ML-r2SCAN gives HfNbIr2 (P4/mmm) a reflectance (dip in reflectance) of 45.8 %.